Sc₁₀Sb₅As₂P₃ in Pmn2₁ | ML-r²SCAN+rVV10 | estimated bandgap energy 0.00 eV